Task: estimate the ML-r²SCAN with HSE06's shift result for amorphous P84Al11La5 oxide (remark: a learned potential made the glass; this method failed a lab check).
Answer: estimated Tauc gap 7.2 eV

Q: What does ML-r²SCAN with HSE06's shift give for glassy silicon barium oxynitride (Si₀.₅₄Ba₀.₄₆O₀.₄₄₇N₀.₇₂₉) (remark: a learned potential made the glass; this method failed a lab check)?
A: The estimated Tauc gap is 3.4 eV.

Q: What does ML-r²SCAN with HSE06's shift give for glassy Pb₀.₇₂Hf₀.₂₈O₁.₂₈ (remark: a learned potential made the glass; this method failed a lab check)?
A: The estimated Tauc gap is 2.8 eV.

Q: What does ML-r²SCAN with HSE06's shift give for glassy Se₀.₇₂Sb₀.₁₅Te₀.₁₃ (remark: a learned potential made the glass; this method failed a lab check)?
A: The estimated Tauc gap is 1.0 eV.

Task: estimate the ML-r²SCAN with HSE06's shift result for glassy Hf₀.₄₆Al₀.₁₉Si₀.₁₉S₀.₁₆ (remark: a learned potential made the glass; this method failed a lab check).
Answer: estimated Tauc gap 2.9 eV

Task: estimate the ML-r²SCAN with HSE06's shift result for glassy Hf₀.₄₇Al₀.₂₆Nb₀.₁₈Si₀.₀₉O₁.₉₆ (remark: a learned potential made the glass; this method failed a lab check).
Answer: estimated Tauc gap 4.5 eV

Q: What does ML-r²SCAN with HSE06's shift give for glassy silicon gallium magnesium lanthanum oxynitride (Si₀.₅₈Ga₀.₂₁Mg₀.₁₇La₀.₀₄O₁.₂₈₃N₀.₂₈₂) (remark: a learned potential made the glass; this method failed a lab check)?
A: The estimated Tauc gap is 5.1 eV.

Q: What does ML-r²SCAN with HSE06's shift give for glassy As₀.₃₉Ge₀.₂₈Te₀.₁₇S₀.₁₆ (remark: a learned potential made the glass; this method failed a lab check)?
A: The estimated Tauc gap is 0.7 eV.

Task: estimate the ML-r²SCAN with HSE06's shift result for glassy Ti₀.₇₂Hf₀.₁₇Ga₀.₁₁O₁.₉₄ (remark: a learned potential made the glass; this method failed a lab check).
Answer: estimated Tauc gap 4.1 eV

Q: What does ML-r²SCAN with HSE06's shift give for glassy Te₀.₆Ge₀.₁₄In₀.₁₃Se₀.₁₃ (remark: a learned potential made the glass; this method failed a lab check)?
A: The estimated Tauc gap is 0.7 eV.

Q: What does ML-r²SCAN with HSE06's shift give for glassy Ge₀.₇₄Ti₀.₂₆Ox (remark: a learned potential made the glass; this method failed a lab check)?
A: The estimated Tauc gap is 4.8 eV.

Task: estimate the ML-r²SCAN with HSE06's shift result for glassy Al₀.₆₄Ge₀.₂₄Ga₀.₀₇Y₀.₀₅O₁.₆₂ (remark: a learned potential made the glass; this method failed a lab check).
Answer: estimated Tauc gap 4.8 eV

Q: What does ML-r²SCAN with HSE06's shift give for glassy aluminum barium hafnium oxynitride (Al₀.₄₅Ba₀.₄₃Hf₀.₁₂O₀.₇₂₉N₀.₄₁) (remark: a learned potential made the glass; this method failed a lab check)?
A: The estimated Tauc gap is 3.3 eV.

Q: What does ML-r²SCAN with HSE06's shift give for melt-quenched amorphous W₀.₈₂Bi₀.₁₈ (remark: a learned potential made the glass; this method failed a lab check)?
A: The estimated Tauc gap is 2.4 eV.

Q: What does ML-r²SCAN with HSE06's shift give for glassy Se₀.₇₈As₀.₁₁Ag₀.₁₁ (remark: a learned potential made the glass; this method failed a lab check)?
A: The estimated Tauc gap is 1.0 eV.

Q: What does ML-r²SCAN with HSE06's shift give for amorphous Si39B34Ca16Y11 oxide (remark: a learned potential made the glass; this method failed a lab check)?
A: The estimated Tauc gap is 6.8 eV.

Q: What does ML-r²SCAN with HSE06's shift give for glassy scandium hafnium lanthanum oxynitride (Sc₀.₄₈Hf₀.₃₅La₀.₁₇O₁.₃₄₆N₀.₂₁₉) (remark: a learned potential made the glass; this method failed a lab check)?
A: The estimated Tauc gap is 4.0 eV.

Q: What does ML-r²SCAN with HSE06's shift give for glassy La₀.₄₄Ta₀.₃₇Ti₀.₁₉O₁.₉₆ (remark: a learned potential made the glass; this method failed a lab check)?
A: The estimated Tauc gap is 4.7 eV.

Q: What does ML-r²SCAN with HSE06's shift give for glassy S₀.₃Te₀.₂₉Sb₀.₂₂Ge₀.₁₉ (remark: a learned potential made the glass; this method failed a lab check)?
A: The estimated Tauc gap is 0.9 eV.

Task: estimate the ML-r²SCAN with HSE06's shift result for glassy Si₀.₆₉Y₀.₂₃Zn₀.₀₈O₁.₈ (remark: a learned potential made the glass; this method failed a lab check).
Answer: estimated Tauc gap 6.3 eV

Task: estimate the ML-r²SCAN with HSE06's shift result for glassy In₀.₄₅Ta₀.₄₂Si₀.₁₃O₁.₉₈ (remark: a learned potential made the glass; this method failed a lab check).
Answer: estimated Tauc gap 4.3 eV

Task: estimate the ML-r²SCAN with HSE06's shift result for glassy yttrium hafnium scandium oxynitride (Y₀.₅₅Hf₀.₃₃Sc₀.₁₂O₀.₇₁₅N₀.₆₃₄) (remark: a learned potential made the glass; this method failed a lab check).
Answer: estimated Tauc gap 3.2 eV

Q: What does ML-r²SCAN with HSE06's shift give for glassy Zn₀.₆₅Ba₀.₁₆Al₀.₁W₀.₀₉O₁.₂₃ (remark: a learned potential made the glass; this method failed a lab check)?
A: The estimated Tauc gap is 3.4 eV.

Task: estimate the ML-r²SCAN with HSE06's shift result for glassy boron yttrium silicon oxynitride (B₀.₄₅Y₀.₂₈Si₀.₂₇O₀.₆₅₄N₀.₆₅₄) (remark: a learned potential made the glass; this method failed a lab check).
Answer: estimated Tauc gap 4.5 eV

Q: What does ML-r²SCAN with HSE06's shift give for glassy Al₀.₈₇Y₀.₁₃Ox (remark: a learned potential made the glass; this method failed a lab check)?
A: The estimated Tauc gap is 5.8 eV.

Q: What does ML-r²SCAN with HSE06's shift give for glassy Ge₀.₅₁Se₀.₁₈Sb₀.₁₆Te₀.₁₅ (remark: a learned potential made the glass; this method failed a lab check)?
A: The estimated Tauc gap is 0.4 eV.

Task: estimate the ML-r²SCAN with HSE06's shift result for glassy La₀.₉₂Sr₀.₀₈O₁.₄₆ (remark: a learned potential made the glass; this method failed a lab check).
Answer: estimated Tauc gap 4.8 eV

Q: What does ML-r²SCAN with HSE06's shift give for glassy Se₀.₆₇Si₀.₂₉S₀.₀₄ (remark: a learned potential made the glass; this method failed a lab check)?
A: The estimated Tauc gap is 2.5 eV.

Q: What does ML-r²SCAN with HSE06's shift give for amorphous Ta69Ba31 oxide (remark: a learned potential made the glass; this method failed a lab check)?
A: The estimated Tauc gap is 5.0 eV.

Task: estimate the ML-r²SCAN with HSE06's shift result for amorphous Ge6Te58Si36 (remark: a learned potential made the glass; this method failed a lab check).
Answer: estimated Tauc gap 1.1 eV

Task: estimate the ML-r²SCAN with HSE06's shift result for glassy Ta₀.₄₉Bi₀.₄₁La₀.₁O₁.₉₉ (remark: a learned potential made the glass; this method failed a lab check).
Answer: estimated Tauc gap 4.0 eV

Task: estimate the ML-r²SCAN with HSE06's shift result for glassy La₀.₄₃Si₀.₃₃Al₀.₂₄O₁.₆₆ (remark: a learned potential made the glass; this method failed a lab check).
Answer: estimated Tauc gap 6.2 eV